Approximate values: calculated results with some random noise added.

Note on P on Si's site next to interstitial H in alpha-quartz SiO2 (P3221): binding energy of the complex (neutral pair from neutral constituents, isolated defects minus complex) with approximate HSE06 hybrid DFT is 4.36 eV.
As for single-layer palladium diselenide on an iridium ditelluride electrode, the ideal work of separation (unrelaxed) with approximate r²SCAN+rVV10 comes out at 0.4 J/m².
The binding energy of the complex ((Ge_La–Hᵢ)⁺² formed from Ge_La⁺¹ + Hᵢ⁺¹, isolated defects minus complex) obtained with approximate HSE06 hybrid DFT for a hydrogen–germanium defect pair (Hᵢ–Ge_La) in A-type La₂O₃ is about 0.4 eV.
The short answer is that the approximate r2SCAN meta-GGA double acceptor level (-2/-1) above Ev for a lithium substitutional on aluminum in α-Al₂O₃ is about 0.74 eV.
The value we adopt for the approximate r2SCAN meta-GGA 2D migration barrier in the (0 0 1) plane of diffusion of the Re_Ti-V_Ti complex in Ti (P6₃/mmc, hcp) is about 0.6 eV.
For the activation energy for diffusion for diffusion of the Zn_Ta-V_Ta complex in Ta (Im3̄m, bcc), the approximate r2SCAN meta-GGA value is 3.31 eV.
The approximate r2SCAN meta-GGA number for the segregation energy normalised per defect of the Co Σ5(100) twist GB with interstitial F at site 3 and with N and B substituted at the loose and tight sites respectively is about -1.25 eV.
Our approximate r²SCAN with HSE06 band edges estimate of the Schottky barrier to the valence band for a Zr₂Pd contact to gallium nitride (0001) (remark: this method failed its lab check) is about 2.1 eV.
For Si migration by the vacancy mechanism in Nb (Im-3m, bcc, on Nb's site, paired with a vacancy of Nb), the activation energy for diffusion expected from approximate r2SCAN meta-GGA is 2.88 eV.
